Learned estimates of DFT results for real and hypothetical materials (not first-principles results)

When (Pr,P)Ox-inserted amorphous SiO2/HfO2 (inserted cations: 75% Pr, 25% P) is calculated with ML-r2SCAN (remark: a learned potential made the glass; this method failed a lab check; the HfO2 is largely crystalline), the ΔVT is -0.520 V.